Estimated by a model fitted to DFT

surrogate HSE06 run on monoclinic HfO2, 1NN complex of interstitial O with a single Hf interstitial finished: binding energy for E_F pinned at the host's own trapped hole's level = -1.23 eV
estimated HSE06 run on zinc-blende InP, first-neighbour pair formed by Te at a site normally held by P and O occupying one P site finished: fixed-charge binding energy for O_P(0) + Te_P(+1) → O_P–Te_P(+1) = 0.19 eV
ML-estimated HSE06 run on ZrSiO4 (space group I41/amd), first-neighbour pair formed by Cl at an interstitial site and a single In atom replacing Si finished: pair binding energy at total charge -2 = 0.16 eV
ML-predicted HSE06 run on α-quartz SiO2 (space group P3221), complex of S occupying one O site and one Y atom in place of a host Si atom at nearest-neighbour separation finished: association energy for S_O(0) + Y_Si(-1) → S_O–Y_Si(-1) = 0.52 eV
ML-predicted HSE06 run on bulk 2H-WS2, Ga substituting for S adjacent to Ta substituting for W finished: binding energy for all-neutral constituents = 0.92 eV
ML-estimated HSE06 run on bixbyite In2O3, nearest-neighbour configuration of an interstitial Na atom and an interstitial F atom finished: binding energy (positive if they attract) (between neutral defects) = 2.28 eV
estimated HSE06 run on alpha-Al2O3 (space group R-3c), hafnium in place of one aluminum atom paired with substitutional rhenium on the aluminum sublattice finished: binding energy (positive if they attract) (Fermi level at mid-gap) = 0.01 eV
estimated HSE06 run on rutile GeO2 (space group P42/mnm), nearest-neighbour configuration of one Si atom in place of a host Ge atom and K at a site normally held by Ge finished: stabilization energy of the pair in K_Ge(0) + Si_Ge(0) → K_Ge–Si_Ge(0) = 0.69 eV
estimated HSE06 run on rutile SnO2 (space group P42/mnm), first-neighbour pair formed by the C-on-Sn substitution and a single Sr atom replacing Sn finished: binding energy of the complex formed via C_Sn(0) + Sr_Sn(-2) → C_Sn–Sr_Sn(-2) = 1.06 eV
estimated HSE06 run on bixbyite Y2O3, O_i defect paired with the Mg_Y substitutional defect at nearest-neighbour distance finished: binding energy of the pair in charge state -3 = -0.43 eV
ML-HSE06 run on HfZrO4 (space group Pc), nearest-neighbour configuration of the Re-on-Zr substitution and the Sr-on-Hf substitution, an ordered alloy finished: binding energy for E_F pinned at the conduction band's bottom = -0.73 eV
ML-HSE06 run on HfSiO4 (space group I41/amd), Nb_Hf-V_O pair finished: neutral complex dissociation energy = 0.66 eV
ML-HSE06 run on monoclinic Ga2O3, single Mg atom replacing Ga as a nearest neighbour of Cd occupying one Ga site finished: binding energy (positive if they attract) (Fermi level at mid-gap) = -0.43 eV
ML-HSE06 run on 4H-SiC, interstitial Cl next to interstitial Ni finished: binding energy of the 0 complex = 1.37 eV
ML-predicted HSE06 run on beta-Si3N4, Ti on Si's site next to Zr on Si's site finished: neutral-state association energy = 0.09 eV
surrogate HSE06 run on diamond, Zn on C's site next to interstitial Li finished: charge-neutral pair binding energy = 5.89 eV
surrogate HSE06 run on wurtzite AlN, complex of As substituting for N and Y on the Al site finished: binding energy (positive if they attract) (As_N(+3) + Y_Al(0) → As_N–Y_Al(+3)) = 0.81 eV
surrogate HSE06 run on c-BAs, La on B's site next to interstitial C finished: complex binding energy, La_B(0) + C_i(+2) → La_B–C_i(+2) = 0.68 eV
estimated HSE06 run on diamond-cubic Ge, N_Ge-F_i pair finished: binding energy (positive if they attract) (N_Ge(+1) + F_i(-1) → N_Ge–F_i(0)) = 1.13 eV
estimated HSE06 run on Si-I, palladium in place of one silicon atom beside a silver atom occupying a silicon site finished: binding energy with the Fermi level at the conduction band's bottom = 1.44 eV
surrogate HSE06 run on monoclinic ZrO2, 1NN complex of Y on the Zr sublattice with an interstitial O atom finished: binding energy associated with Y_Zr(0) + O_i(+2) → Y_Zr–O_i(+2) = 0.77 eV
ML-predicted HSE06 run on wurtzite ZnO, first-neighbour pair formed by K occupying one Zn site and Si occupying one Zn site finished: charge-neutral pair binding energy = 3.71 eV
ML-estimated HSE06 run on wurtzite BeO (space group P63mc), Li substituting for Be next to a N_O substitution finished: binding energy (positive if they attract) (Li_Be(-1) + N_O(-1) → Li_Be–N_O(-2)) = -1.33 eV
ML-predicted HSE06 run on α-SnO (space group P4/nmm), Mo substituting for Sn next to a Zn_Sn substitution finished: binding energy (positive if they attract) (Mo_Sn(+1) + Zn_Sn(0) → Mo_Sn–Zn_Sn(+1)) = 0.63 eV